Estimates, from a fitted model

Table. ML-estimated thermal conductivity [W/(m K)].
RbEuP₄O₁₂ 2.98
KP3I10 0.60
Al3Ni3As4 15.9
Tl₂Bi₄O₉ [P2₁/c, no. 14] 1.16
BeHfS3 3.12
Ba0.8249Ca1.004Mg0.1571Mn0.003Fe0.011C2O6 2.23
Mo₄Ga₂₀.₇S₀.₃ [I4/m, no. 87] 10.5
In₃Ga₄Sb₃AsP₃ 3.58